Surrogate-model predictions

estimated DFT-HSE06 gives a complex of silicon-site scandium and silicon-site zirconium (Sc(Si)–Zr(Si)) in alpha-quartz SiO₂ a complex binding energy (isolated defects minus complex) for Sc(Si)× + Zr(Si)× -> (Sc(Si)-Zr(Si))× of 0.32 eV.
surrogate DFT-HSE06 predicts that Ag on Cd's site next to I on Te's site in zinc-blende CdTe (space group F-43m) has a complex binding energy (isolated defects minus complex) for Ag(Cd)′ + I(Te)• -> (Ag(Cd)-I(Te))× of 0.5 eV.
estimated DFT-HSE06 predicts that a complex of carbon-site gallium and silicon-site gallium (Ga(C)–Ga(Si)) in 3C-SiC has a complex binding energy (isolated defects minus complex) for Ga(C)• + Ga(Si)× -> (Ga(C)-Ga(Si))• of 1.48 eV.
ML-estimated DFT-HSE06 gives a complex of a substitutional tellurium impurity and the manganese interstitial (Te(Si)–Mnᵢ) in diamond cubic Si a complex binding energy (isolated defects minus complex) for Te(Si)• + Mnᵢ• -> (Te(Si)-Mnᵢ)•• of 0.26 eV.
estimated DFT-HSE06 predicts that a complex of oxygen-site nitrogen and indium-site tantalum (N(O)–Ta(In)) in monoclinic InGaZnO₄ (space group P2/m) (atomically ordered alloy) has a complex binding energy (isolated defects minus complex) for N(O)× + Ta(In)•• -> (N(O)-Ta(In))•• of -0.17 eV.
ML-estimated DFT-HSE06 gives Lu on Hf's site next to Zr on Hf's site in HfO2 (space group Pca21) a complex binding energy (isolated defects minus complex) for E_F at the CBM of -0.41 eV.
ML-estimated DFT-HSE06 gives a complex of nitrogen-site silicon and the nitrogen vacancy (Si(N)–V(N)) in alpha-GaN a complex binding energy (isolated defects minus complex) for Si(N)′ + V(N)× -> (Si(N)-V(N))′ of 0.88 eV.
surrogate DFT-HSE06 predicts that a complex of a substitutional sodium impurity and the hydrogen interstitial (Na(C)–Hᵢ) in diamond (C) has a complex binding energy (isolated defects minus complex) for neutral pair from neutral constituents of 4.3 eV.
estimated DFT-HSE06 gives a complex of aluminum-site niobium and aluminum-site zinc (Nb(Al)–Zn(Al)) in alpha-Al₂O₃ a complex binding energy (isolated defects minus complex) for E_F at the CBM of -0.58 eV.